Estimates, from a fitted model

# ML-estimated thermal conductivity [W m⁻¹ K⁻¹]; ML-estimated modulus of elasticity [GPa]
RbLu(WO$_{4}$)$_{2}$, 2.71, 100
SrNi$_{2}$O$_{3}$, 4.89, 140
Cs$_{2}$AgAs, 0.67, 19
AgSmSe2, 0.85, 62
RbPb$_{2}$Cl$_{5}$, 0.472, 24
YAgS$_{2}$, 1.17, 60
Ta$_{0.0451}$Nb$_{1.0829}$Se$_{2}$, 2.88, 78
Rb$_{0.98}$Cs$_{0.02}$Cl, 2.37, 19
Fm-3m Mg8Sn3Si, 3.73, 80
Lu3Ag3Sb2Se9, 0.62, 57
Ho3PO7, 1.99, 180
Ca$_{1.004}$Mg$_{0.982}$Fe$_{0.011}$Mn$_{0.003}$C$_{1.6}$Ti$_{0.4}$O$_{6}$, 3.66, 120
Cmc21 Y3BS6, 1.70, 90
Sc$_{0.13}$Ga$_{0.87}$N, 16.5, 240
BiCu$_{3}$S$_{4}$, 1.79, 54
NbCu$_{3}$Se$_{0.13}$S$_{3.87}$, 3.67, 63